A fitted model's guesses for materials that may not exist (not first-principles results).

Li5AuO4 (lithium gold oxide) (I-4, #82)
functional: ML-r2SCAN meta-GGA
compression modulus: 82 GPa

film of Os(0001) on Y2Si2O7(110)
functional: ML-r2SCAN+rVV10 with HSE06 band edges
Ec − EF at the interface: 2.6 eV

CaLa2O4 (C2/m), (001) surface, from the bulk band edges
functional: ML-HSE06 hybrid DFT
valence band maximum below the vacuum level: 6.2 eV

BaCaAg2As2 (barium calcium silver arsenide) (P-3m1, #164)
functional: ML-r2SCAN meta-GGA
me*: 0.19 m0

amorphous hafnium scandium strontium oxide (Sc/(Hf+Sc+Sr) = 0.24, Sr/(Hf+Sc+Sr) = 0.22)
functional: ML-r2SCAN+rVV10
remark: a learned potential made the glass
E-modulus: 114 GPa

Tl on AlGaN2(0001)
functional: ML-r2SCAN meta-GGA
interfacial energy γ: 1.6 J m⁻²

CaLa3O6 (calcium lanthanum oxide) (R-3, #148)
functional: ML-r2SCAN meta-GGA
plasma frequency: 0.8 eV

CaYAl3O7 (calcium yttrium aluminum oxide) (P-1, #2)
functional: ML-HSE06 hybrid DFT
estimated energy gap: 6.0 eV